Learned estimates of DFT results for known or invented materials (not calculations).

We ran ML-r2SCAN meta-GGA on amorphous Ge6Se87S7 (remark: a learned potential made the glass) and found that its zero-frequency dielectric constant is 7.8.
We ran ML-r2SCAN meta-GGA on amorphous Cu66Ta34 oxide (remark: a learned potential made the glass) and found that its zero-frequency dielectric constant is 16.6.
When amorphous niobium-indium-silicon (65 at.% Nb, 19 at.% In and 16 at.% Si) is calculated with ML-r2SCAN meta-GGA (remark: a learned potential made the glass), the zero-frequency dielectric constant is 18.4.
We ran ML-r2SCAN meta-GGA on amorphous zinc-nitrogen-hydrogen (49 at.% Zn, 17 at.% N and 34 at.% H, density 2.417 g/cm³) (remark: a learned potential made the glass) and found that its zero-frequency dielectric constant is 14.3.
When amorphous iron-silicon-carbon (5 at.% Fe, 61 at.% Si and 34 at.% C, density 2.417 g/cm³) is calculated with ML-r2SCAN meta-GGA (remark: a learned potential made the glass), the zero-frequency dielectric constant is 15.8.
We ran ML-r2SCAN meta-GGA on amorphous Al-Sr-Y-O (cation ratio Al:Sr:Y = 65:19:16) (remark: a learned potential made the glass) and found that its zero-frequency dielectric constant is 10.6.
When amorphous Hf60Ta24Al16 oxide is calculated with ML-r2SCAN meta-GGA (remark: a learned potential made the glass), the zero-frequency dielectric constant is 17.5.
We ran ML-r2SCAN meta-GGA on amorphous Te-Hf-W-Ga-O (cation ratio Te:Hf:W:Ga = 38:22:22:18) (remark: a learned potential made the glass) and found that its zero-frequency dielectric constant is 14.4.
When amorphous Al-Zr-Hf-O (cation ratio Al:Zr:Hf = 45:35:20) is calculated with ML-r2SCAN meta-GGA (remark: a learned potential made the glass), the zero-frequency dielectric constant is 16.1.
We ran ML-r2SCAN meta-GGA on amorphous Nb-Si-La-O (cation ratio Nb:Si:La = 57:40:3) (remark: a learned potential made the glass) and found that its zero-frequency dielectric constant is 11.8.
When amorphous germanium-tellurium-selenium (21 at.% Ge, 17 at.% Te and 62 at.% Se) is calculated with ML-r2SCAN meta-GGA (remark: a learned potential made the glass), the zero-frequency dielectric constant is 10.6.
We ran ML-r2SCAN meta-GGA on amorphous Si43Al33La24 oxide (remark: a learned potential made the glass) and found that its zero-frequency dielectric constant is 9.8.
When amorphous Si32.6Hf6.7O24.9N35.8 is calculated with ML-r2SCAN meta-GGA (remark: a learned potential made the glass), the zero-frequency dielectric constant is 8.9.
We ran ML-r2SCAN meta-GGA on amorphous In-Sn-Bi-O (cation ratio In:Sn:Bi = 57:35:8) (remark: a learned potential made the glass) and found that its zero-frequency dielectric constant is 16.6.
When amorphous IGZO (Zn:In:Ga = 48:26:26) is calculated with ML-r2SCAN meta-GGA (remark: a learned potential made the glass), the zero-frequency dielectric constant is 13.4.
When amorphous Zn-Mg-Sn-Ge-O (cation ratio Zn:Mg:Sn:Ge = 55:16:15:14) is calculated with ML-r2SCAN meta-GGA (remark: a learned potential made the glass), the zero-frequency dielectric constant is 12.3.